Crystal; Theory; Remark; Result
a-Si0.69Al0.31O1.507N0.225; ML-DFT (r2SCAN); a learned potential made the glass; predicted E_gap (incl. tail states) 4.04 eV
a-Al0.42Si0.35La0.23O0.927N0.499; ML-DFT (r2SCAN); a learned potential made the glass; predicted E_gap (incl. tail states) 3.08 eV
amorphous Al56Y33La11 oxynitride with 39% N; ML-hybrid DFT (HSE06); a learned potential made the glass; predicted E_gap (incl. tail states) 3.68 eV
a-Ge3As30Sb14Te21Se32 (at.%); ML-r2SCAN+D3; a learned potential made the glass; predicted E_gap (excl. tail states) 1.31 eV
a-Te70Se30; ML-r2SCAN+D3; a learned potential made the glass; predicted E_gap (excl. tail states) 0.90 eV
amorphous Ga13Al5Te42Se40; ML-r2SCAN+D3; a learned potential made the glass; predicted E_gap (excl. tail states) 1.08 eV
amorphous Si17Ge6S77; ML-hybrid DFT (HSE06); a learned potential made the glass; predicted E_gap (excl. tail states) 3.42 eV
a-(Al2O3)0.681(MgO)0.235(SiO2)0.084; ML-hybrid DFT (HSE06); a learned potential made the glass; predicted E_gap (incl. tail states) 5.10 eV
a-Si30As24Se46 (at.%); ML-hybrid DFT (HSE06); a learned potential made the glass; predicted E_gap (excl. tail states) 2.49 eV
amorphous Sb54Ta39Ti7 oxide; ML-hybrid DFT (HSE06); a learned potential made the glass; predicted E_gap (incl. tail states) 4.01 eV
a-(Al2O3)0.356(SiO2)0.519(Sc2O3)0.126; ML-DFT (r2SCAN); a learned potential made the glass; predicted E_gap (incl. tail states) 4.30 eV
a-(SiO2)0.537(TiO2)0.32(La2O3)0.143; ML-DFT (r2SCAN); a learned potential made the glass; predicted E_gap (incl. tail states) 3.38 eV
amorphous As26Al12Sb10S52; ML-hybrid DFT (HSE06); a learned potential made the glass; predicted E_gap (excl. tail states) 2.34 eV
amorphous Mg49Y40Si9Ti2 oxide; ML-hybrid DFT (HSE06); a learned potential made the glass; predicted E_gap (incl. tail states) 4.84 eV
a-Ge0.58Sc0.42O1.11N0.453; ML-DFT (r2SCAN); a learned potential made the glass; predicted E_gap (incl. tail states) 2.98 eV
77SiO₂·13MgO·10TiO₂ glass; ML-DFT (r2SCAN); a learned potential made the glass; predicted E_gap (incl. tail states) 3.19 eV